Machine-learning estimates for materials that may not exist (not calculations).

The (312) surface of NiCrO₄ (nickel chromate) (Cmcm) (from the bulk band edges) was studied in ML-r²SCAN, where its ionization potential equals 8.0 eV.

SiBi₆Te₃Se₇ (P6₃mc) was studied in ML-r²SCAN, where its bulk modulus equals 23 GPa.

A N self-interstitial in cubic antiperovskite Ca₃SbN was studied in ML-DD-RSH-CAM (remark: further charges may be stable), where its transition level above valence band (0/-1) equals 0.8 eV.

Within ML-r²SCAN, Cr₃Sn₂W₃C₂ (C2/m) is found to have a plasma frequency of 2.5 eV.

YGaO3/Ba0.5Sr0.5Hf0.75Ti0.25O3 on SrTiO3(001) was studied in an ML model of a dielectric-dependent hybrid+SOC (remark: this method failed a lab check), where its hole barrier from the first layer into the second equals 0.1 eV.

A pair of Sb_Ni and Ni_Sb antisite defects in SbNi₂BP₂O₁₀ (P2₁/m) (charge: 0) was studied in ML-r2SCAN+U, where its energy to exchange two nearby atoms equals 2.6 eV.

the interface of In₀.₉₃₇₅Al₀.₀₆₂₅As₀.₈₁₂₅Sb₀.₁₈₇₅ with Mg₀.₆₈₇₅Zn₀.₃₁₂₅Te on ZnTe(001) was studied in ML-HSE06+SOC (remark: this method failed a lab check), where its electron barrier from the first layer into the second equals 1.6 eV.

An Al dopant on a Ti site in KTiOF₃ (Ama2) (Δμ at the growth limit of lowest defect ΔH_f) was studied in ML-r2SCAN with HSE06 band edges (remark: further charges may be stable), where its formation energy with Fermi level in mid gap equals 0.9 eV.

Si₃As₅N₁₀ (P2/m) was studied in ML-r2SCAN+rVV10, where its bulk modulus equals 63 GPa.

Bi2PdHfSe6 (P21/c) was studied in ML-r2SCAN+rVV10, where its electron effective mass equals 0.7 m_e.

Within ML-r²SCAN, a-Zr₁₄.₉Al₁₃.₅Si₇.₁O₆₄.₄ (remark: a learned potential made the glass) is found to have a static dielectric constant of 13.

Within an ML model of a dielectric-dependent hybrid+SOC, PbTiO3/LaAl0.5In0.5O3 on LaScO3(001) (remark: this method failed a lab check) is found to have a hole barrier from the first layer into the second of 1.2 eV.